# Approximate values from a learned model for known or invented materials

Calculations on the (02-21) Lu2ZnO4 surface in R-3 with ML-r2SCAN meta-GGA yield an E_vac − E_VBM of 5.10 eV. With ML-r2SCAN meta-GGA, we obtain for the (1 1 -1) AmBi16SIO28 surface in C2/c an E_vac − E_VBM of 4.01 eV. Calculations on the (1 0 1) BaPr2PdS5 surface in P4/mbm with ML-r2SCAN meta-GGA (remark: 4f levels left out) yield an E_vac − E_VBM of 4.71 eV. With ML-r2SCAN+rVV10, we obtain for the (31-1) surface of SrTaTlCuSe4 in Cc an E_vac − E_VBM of 4.54 eV. Calculations on the (010) surface of Mg3MoP4 in Pmn21 with ML-r2SCAN meta-GGA yield an E_vac − E_VBM of 5.18 eV. Calculations on the (0001) surface of NaZnSb in P-6m2 with ML-r2SCAN meta-GGA yield an E_vac − E_VBM of 2.17 eV. Calculations on the (0 0 1) La7Ta3W4O30 surface in P-1 with ML-r2SCAN meta-GGA yield an E_vac − E_VBM of 7.13 eV. With ML-r2SCAN+rVV10, we obtain for the (10-17) K4ZnBi2 surface in R-3m an E_vac − E_VBM of 2.79 eV. With ML-r2SCAN meta-GGA, we obtain for the (1 2 1) SmAlO3 perovskite surface (remark: 4f levels left out) an E_vac − E_VBM of 6.68 eV. Calculations on the (1 1 1) Ba3SrZn2Ir2O12 surface in Pn-3m with ML-r2SCAN meta-GGA yield an E_vac − E_VBM of 4.31 eV. With ML-r2SCAN meta-GGA, we obtain for the (1 0 0) KO3 surface in P21 an E_vac − E_VBM of 4.89 eV. With ML-r2SCAN meta-GGA, we obtain for the (0 0 1) ZnGa2SiN4 surface in I-42m an E_vac − E_VBM of 4.99 eV. With ML-r2SCAN meta-GGA, we obtain for the (0001) Ta4Tc2O17 surface in P321 an E_vac − E_VBM of 8.79 eV. With ML-r2SCAN meta-GGA, we obtain for the (1 1 -1) Rb4Sr2ZrNbO7N surface in Pc an E_vac − E_VBM of 2.64 eV. With ML-r2SCAN+rVV10, we obtain for the (1 0 1) K3PS4 surface in P-421c an E_vac − E_VBM of 4.18 eV. With ML-r2SCAN meta-GGA, we obtain for the (1 0 0) ScInFe2O6 surface in P21/m an E_vac − E_VBM of 5.86 eV. With ML-r2SCAN meta-GGA, we obtain for the (11-2) surface of Pr2GaAlO6 in P21/c (remark: 4f levels left out) an E_vac − E_VBM of 6.50 eV. Calculations on the (1 0 -1) Sr3CaY2BaSn5O18 surface in P21/m with ML-r2SCAN meta-GGA yield an E_vac − E_VBM of 5.18 eV. Calculations on the (013) surface of Na4AgCl5 in Immm with ML-r2SCAN meta-GGA yield an E_vac − E_VBM of 5.66 eV. Calculations on the (1 -2 2) Sr2Pr2GeTe2F10 surface in P-1 with ML-r2SCAN meta-GGA (remark: 4f levels left out) yield an E_vac − E_VBM of 5.01 eV. With ML-r2SCAN+rVV10, we obtain for the (0 0 1) RbCaVS4 surface in P21/m an E_vac − E_VBM of 4.54 eV. With ML-r2SCAN meta-GGA, we obtain for the (1 0 1) BaSnO3 surface in P212121 an E_vac − E_VBM of 4.78 eV. With ML-r2SCAN meta-GGA, we obtain for the (1 0 2) Sr3Sm8SnPt4S20 surface in I4/mcm (remark: 4f levels left out) an E_vac − E_VBM of 4.54 eV. With ML-r2SCAN meta-GGA, we obtain for the (0 0 1) BaCu2O2 surface in I41/amd an E_vac − E_VBM of 3.39 eV. Calculations on the (001) surface of C42H24N4 in P-1 with ML-r2SCAN+rVV10 yield an E_vac − E_VBM of 4.74 eV. Calculations on the (1 1 1) Al5AgAs3PS2 surface in Fmm2 with ML-r2SCAN meta-GGA yield an E_vac − E_VBM of 5.54 eV. With ML-r2SCAN meta-GGA, we obtain for the (01-12) In3AlSe4 surface in P3m1 an E_vac − E_VBM of 5.47 eV. Calculations on the (1 3 0) SrAcCuS3 surface in Cmcm with ML-r2SCAN meta-GGA yield an E_vac − E_VBM of 3.96 eV. With ML-r2SCAN meta-GGA, we obtain for the (110) surface of Sn3SiSe4 in Pmc21 an E_vac − E_VBM of 4.89 eV. Calculations on the (0 1 0) Rb2LiBP2O8 surface in P2/c with ML-r2SCAN meta-GGA yield an E_vac − E_VBM of 5.92 eV. With ML-r2SCAN+rVV10, we obtain for the (0 0 1) Er3Ga3Ni2S11 surface in Pbam (remark: 4f levels left out) an E_vac − E_VBM of 5.84 eV. Calculations on the (1 0 -1) ZnScInSe4 surface in C2/c with ML-r2SCAN meta-GGA yield an E_vac − E_VBM of 5.97 eV.